1. TiTe2(0001) [P-3m1]/CdZnTe2(100) [P-4m2] [zincblende (110)] stack, fit 3: ML-r²SCAN+rVV10 with HSE06 band edges (remark: this method failed a lab check) electron barrier 1.1 eV
2. Ru contact on F-terminated diamond(100): ML-r²SCAN with HSE06 band edges (remark: this method failed a lab check) electron barrier 1.6 eV